Surrogate-model predictions

According to ML-estimated HSE06, a nearest-neighbor pair of a Ni atom occupying a Ge site and Lu substituting for Ge in zinc-blende SiGe in F-43m (an ordered alloy) has a binding energy for E_F pinned at the conduction band's bottom of -0.18 eV.

At the ML-predicted HSE06 level, N occupying one O site with the Ba_Mg substitutional defect as its nearest neighbour in rock-salt MgO shows a binding energy of the neutral pair of 0.32 eV.

According to surrogate HSE06, Cd in place of one Si atom next to interstitial K in alpha-quartz SiO2 has a binding energy (positive if they attract) (Cd_Si(0) + K_i(+1) → Cd_Si–K_i(+1)) of 1.09 eV.

According to ML-HSE06, a Co atom at an interstitial site beside S on the O site in monoclinic HfO2 in P21/c has a pair binding energy at total charge -1 of 0.67 eV.

According to surrogate HSE06, potassium at a tin site next to phosphorus substituting for oxygen in rutile SnO2 in P42/mnm (remark: shallow levels aren't counted) has a distance of the +2/0 level below the conduction band of 0.85 eV.

At the ML-predicted r2SCAN level, Cr_int in the 0 charge state in cubic BN shows a hopping barrier for long-range diffusion of 1.89 eV.

At the surrogate HSE06 level, a complex of Al substituting for Ga and In in place of one Ga atom in zinc-blende GaAs in F-43m shows an association energy for Al_Ga(0) + In_Ga(0) → Al_Ga–In_Ga(0) of -0.01 eV.

At the surrogate HSE06 level, S on the O sublattice and one Mo atom in place of a host Ga atom side by side in beta-Ga2O3 in C2/m (remark: shallow levels aren't counted) shows an energy of the +3/+2 transition above the valence band top of 1.38 eV.

At the ML-predicted HSE06 level, F on As moving with a neighbouring V_As with charge +3 in InGaAs2 (ordered zinc-blende) shows an energy barrier for diffusion (excluding formation) of 2.24 eV.

At the estimated HSE06 level, one Mg atom in place of a host Si atom paired with a single Ga atom replacing C at nearest-neighbour distance in 4H-SiC in P63mc shows a pair binding energy at total charge 0 of 2.14 eV.

According to surrogate DFT (r2SCAN), vacancy-mediated vanadium diffusion on the N sublattice in rock-salt titanium nitride in Fm-3m, #225 has a migration barrier of 3.67 eV.

At the ML-estimated HSE06 level, a nearest-neighbor pair of a Sr_C substitution and N at a C site in C in Fd-3m shows a binding energy of the neutral pair of 5.39 eV.

At the surrogate r2SCAN level, interstitial Nb diffusion in Ge in Fd-3m (diamond-cubic, charge +3) shows an activation energy for migration of 1.37 eV.

At the estimated HSE06 level, the 1NN complex of the Ga_P substitutional defect with substitutional P on the In site in zinc-blende InP (remark: shallow levels aren't counted) shows a ε(+2/+1) referenced to the valence band edge of 0.3 eV.

According to ML-estimated HSE06, the H_i defect and Al occupying one In site on neighbouring sites in cubic In2O3 has a binding energy (positive if they attract) (between neutral defects) of 0.23 eV.

At the estimated HSE06 level, a nearest-neighbor pair of a Ni_i interstitial and a Cu interstitial in diamond cubic Si in Fd-3m (remark: shallow levels aren't counted) shows an energy of the +1/0 transition above the valence band top of 0.97 eV.

According to ML-HSE06, a nearest-neighbor pair of a missing O atom and I on the O site in m-ZrO2 has an energy gain upon I_O(+3) + v_O(+2) → I_O–v_O(+5) of 0.1 eV.

At the ML-DFT-HSE06 level, interstitial Li next to interstitial vanadium (V, which isn't a vacancy) in wurtzite GaN in P63mc shows an association energy (Fermi level in the middle of the gap, energy cost of separating the pair) of -0.65 eV.

At the ML-HSE06 level, a nearest-neighbor pair of Ge on the Al site and Ga in place of one La atom in rhombohedral LaAlO3 in R-3c (remark: shallow levels aren't counted) shows a transition level for +2/+1 relative to the VBM of 0.1 eV.

According to surrogate r2SCAN, the +2 state of diffusing Co interstitials in Al2O3 (θ-phase) has a rate-limiting migration barrier of 0.47 eV.

According to estimated HSE06, the Y_Ge substitutional defect in the first coordination shell of one Cl atom in an interstitial position in rutile GeO2 has a binding energy (positive if they attract) (Y_Ge(-1) + Cl_i(+1) → Y_Ge–Cl_i(0)) of 0.94 eV.

According to estimated HSE06, the Ba_Zn-Cl_O pair in wurtzite ZnO has an equilibrium binding energy at the valence band's top of 0.03 eV.

According to ML-predicted HSE06, a manganese atom occupying a zirconium site next to yttrium on the hafnium site in Hf0.5Zr0.5O2 in hafnia's polar orthorhombic form, with Hf and Zr in alternate (001) planes has a binding energy of the complex formed via Mn_Zr(-2) + Y_Hf(-1) → Mn_Zr–Y_Hf(-3) of -0.22 eV.

According to estimated HSE06, Re substituting for Zn as a nearest neighbour of one C atom in place of a host Zn atom in zinc-blende ZnSe (remark: shallow levels aren't counted) has a 0/-1 ionization level above the VBM of 1.93 eV.

At the surrogate HSE06 level, interstitial Pd with charge +3 in bixbyite Sc2O3 shows a long-range migration barrier of 2.06 eV.

According to ML-estimated HSE06, P_int(+3) in hafnon, HfSiO4 has a migration enthalpy of 1.62 eV.

At the ML-estimated HSE06 level, substitutional Ta on the Ga sublattice beside Si in place of one O atom in InGaZnO4 in P2/m (an ordered alloy) shows a pair binding energy (Si_O(-2) + Ta_Ga(+2) → Si_O–Ta_Ga(0)) of 2.01 eV.

According to estimated r2SCAN, the +1 state of diffusing Bi interstitials in zinc-blende ZnTe has a migration barrier of 0.94 eV.

According to ML-HSE06, a vacancy left by a missing O atom paired with Ca on the La sublattice at nearest-neighbour distance in A-type La2O3 (remark: shallow levels aren't counted) has a transition level above valence band (+1/0) of 3.97 eV.

At the estimated r2SCAN level, interstitial Cd atoms [0] in GaSb (zinc-blende) shows a migration enthalpy of 0.77 eV.

At the ML-predicted HSE06 level, the Be interstitial as a nearest neighbour of Lu occupying one Ti site in rutile TiO2 (remark: shallow levels aren't counted) shows a transition level above valence band (+2/+1) of 0.32 eV.

At the ML-estimated HSE06 level, Al on the W sublattice next to a single Se vacancy in bulk 2H-WSe2 shows a binding energy when E_F lies at the conduction band's bottom of 0.05 eV.